# Predictions of a model fitted to DFT for known or invented materials

With ML-r2SCAN meta-GGA, we obtain for ScHf2InC in P4/mmm a minimum unscreened plasma frequency of 3.79 eV.
With ML-r2SCANh, we obtain for Ni12TiGe5O24 in P1 a V/N of 10.05 A^3/atom.